Estimates, from a fitted model

Columns: ML-estimated refractive index n; ML-estimated indentation hardness [GPa]; ML-estimated highest phonon frequency [cm⁻¹]
MoH2S4 = 2.48, 1.37, 1700
NaLaAs2H4CO7 = 1.71, 2.32, 2400
K3FeGe6N6 = 2.53, 6.3, 760
Sr3Al2(OK)12 = 1.67, 2.65, 570
SnH4(NMn)2 = 2.31, 3.03, 2200
Y4N2Se2S = 2.54, 5.5, 520
CuHgCl4 = 1.91, 0.82, 370
EuTiNbO6 = 2.24, 8.0, 860
CuAlOCF4 = 1.50, 3.59, 1400
Rb2Mg2(SeO4)3 = 1.60, 3.06, 980
Dy1.6Ca0.4O2CS2 = 2.19, 4.13, 1300
SrBr2O6 = 1.69, 1.94, 830
ordered Mg1.5Cd1.5Sb2 = 4.16, 0.86, 210
Li3SrSbCO7 = 1.71, 3.51, 1200
PbZr0.91Ti0.09O3 = 2.42, 5.4, 760
Pbca TeH4FeO6 = 1.86, 3.30, 2600
LiCoC4O4 = 1.59, 3.19, 2100
H8PtN2Cl4 = 1.77, 1.15, 2600
cubic CaKF3 = 1.38, 0.93, 370
CsIF2 = 1.61, 0.84, 390
PbZr0.29Ti0.71O3 = 2.50, 4.79, 780
Zn0.01Be1.99GeO4 = 1.71, 12.8, 1000
Sr2BiPO6 = 1.88, 4.16, 1000
Mn0.98Sr0.01Sn0.97Sc0.04B1.8Y0.2O6 = 1.84, 6.9, 1200
Ge0.2Si0.8O2 = 1.58, 10.4, 1200
SrMnF4 = 1.44, 2.07, 440
Al2S5Si = 2.27, 3.22, 620
LiNO2 = 1.53, 0.88, 1400
BaLiN = 2.76, 3.06, 620
Zn3CoGa8O16 = 1.94, 10.9, 740
Rb2Mn2(SeO4)3 = 1.69, 2.82, 920
MoC4S4F6 = 1.94, 1.80, 1500